1. Ca dissolved in Co (hcp) at 600 K: ML-DFT-r2SCAN free energy of grain boundary segregation -1.37 eV
2. In dissolved in Ta at 550 K: ML-DFT-r2SCAN free energy of grain boundary segregation -0.36 eV
3. Mo dissolved in Ti at 650 K: ML-DFT-r2SCAN free energy of grain boundary segregation -0.41 eV
4. Si dissolved in Ni at 400 K: ML-DFT-r2SCAN free energy of grain boundary segregation -0.43 eV
5. Ru in Ir at 850 K: ML-DFT-r2SCAN free energy of grain boundary segregation -0.07 eV
6. Ti in Co at 500 K: ML-DFT-r2SCAN free energy of grain boundary segregation -0.37 eV
7. Ge dissolved in Cu at 900 K: ML-DFT-r2SCAN free energy of grain boundary segregation -0.37 eV
8. Zn dissolved in Ta at 650 K: ML-DFT-r2SCAN free energy of grain boundary segregation -0.81 eV
9. V in Ru at 550 K: ML-DFT-r2SCAN free energy of grain boundary segregation -0.18 eV
10. Au in Cu at 900 K: ML-DFT-r2SCAN free energy of grain boundary segregation -0.32 eV
11. Y dissolved in Rh at 400 K: ML-DFT-r2SCAN free energy of grain boundary segregation -1.24 eV
12. Os dissolved in Mo at 650 K: ML-DFT-r2SCAN free energy of grain boundary segregation -0.89 eV
13. S dissolved in Ta at 750 K: ML-DFT-r2SCAN free energy of grain boundary segregation -2.31 eV
14. B dissolved in Al at 700 K: ML-DFT-r2SCAN free energy of grain boundary segregation -0.78 eV
15. O dissolved in W at 650 K: ML-DFT-r2SCAN free energy of grain boundary segregation -3.15 eV
16. Hg dissolved in Ag at 700 K: ML-DFT-r2SCAN free energy of grain boundary segregation -0.13 eV
17. Ba dissolved in Co (hcp) at 500 K: ML-DFT-r2SCAN free energy of grain boundary segregation -2.07 eV
18. I dissolved in Mo at 700 K: ML-DFT-r2SCAN free energy of grain boundary segregation -1.72 eV
19. Li dissolved in Ag at 600 K: ML-DFT-r2SCAN free energy of grain boundary segregation -0.09 eV
20. Cr in Co at 450 K: ML-DFT-r2SCAN free energy of grain boundary segregation -0.21 eV
21. Tc dissolved in Pt at 650 K: ML-DFT-r2SCAN free energy of grain boundary segregation 0.01 eV
22. P dissolved in Mo at 550 K: ML-DFT-r2SCAN free energy of grain boundary segregation -1.82 eV
23. In in Al at 800 K: ML-DFT-r2SCAN free energy of grain boundary segregation -0.50 eV
24. P dissolved in Pd at 800 K: ML-DFT-r2SCAN free energy of grain boundary segregation -1.25 eV